Estimates, from a fitted model

Columns: ML-estimated modulus of compression [GPa]; ML-estimated heat conductivity [W/(m K)]
CeLaO3 (Pnma) is 118 2.28
AlRe is 227 43.7
intermetallic Dy₀.₃₉Sc₀.₆₁ (Fm-3m) is 49.0 10.2
TeH₂ (Fm-3m) is 8.2 4.69
intermetallic Tb₀.₀₂Tm₀.₉₈ (P6₃/mmc) is 45.3 10.8
strontium cobalt nickel arsenide SrCo₀.₉₁Ni₁.₀₉As₂ (I4/mmm) is 65 13.6
potassium cobalt oxide KCo₇O₈ is 130 4.40
K₂SnH₂Br₄O (Pnma) is 13.4 0.51
cesium potassium platinum bromide Cs₂K₂PtBr₆ is 12.6 0.395
Zn₉Sn₃As₆P₄ is 66 2.02
SePbS₃ is 29.8 0.77
Nb3Ni3Ge9S8 is 92 5.9
Cu₂NiPb₂Se₂O₂ is 67 0.93
strontium ytterbium hafnium nitride SrYbHf₄N₇ is 185 5.1
manganese magnesium zirconium oxide Mn₀.₈₅Mg₀.₁₅ZrO₃ is 163 3.13
intermetallic Fe₀.₉₄Mn₀.₀₆ is 154 42.9
gadolinium yttrium oxide GdYO₃ is 144 2.88
Te₄WBr₃Cl₆ is 15.6 0.66
yttrium scandium chromium oxide Y₀.₆Sc₀.₄CrO₄ (I4₁/amd) is 141 4.26
Zr₄Mn₂Al₈SnC₁₁ is 165 9.3
intermetallic Mg₂Ag is 51 101
BCoMn is 203 19.4
iron nickel tungsten oxide FeNiW₃O₈ is 177 4.56
barium iron manganese oxide Ba₂FeMnO₆ is 122 2.74
chromium gallium selenide CrGa₄Se₈ is 40.0 1.43
Sb₂SiZn is 59 12.8
Na₂MnP₄.₅As₀.₅O₁₅ (P2₁/m) is 49.7 2.41
intermetallic BaNi₆ is 112 25.2
holmium platinum oxide Ho₂Pt₂O₇ is 218 5.8
intermetallic Sn₅Ta₆ is 146 6.8
bismuth holmium oxide Bi₁.₉₇Ho₀.₀₃O₃ is 59 1.12
samarium bismuth iridium selenide Sm₁.₉₆Bi₀.₀₄Ir₂Se₇ is 89 1.79